# Approximate values from a learned model

We ran ML-r²SCAN+rVV10 with HSE06 band edges on Fm-3m LiF(100) on I4/mmm Bi2O2Se(103) and found that its E$_{v}$(film) - E$_{v}$(substrate) is -4.25 eV. When Ga$_{3}$Ni$_{5}$Ba (P6$_{3}$/mmc, #194) is calculated with ML-r2SCAN, the shear modulus μ is 41.2 GPa.